# Learned estimates of DFT results for known or invented materials (not simulated directly)

Task: estimate the ML-r2SCAN+rVV10 result for the (010) surface of CrO3 (space group Pc) (from the bulk band edges).
Answer: E_vac − E_CBM 6.71 eV

Q: What does ML-r2SCAN give for the (100) surface of BaY4Ge5O17 (space group P21/m) (from the bulk band edges)?
A: The E_vac − E_CBM is 2.52 eV.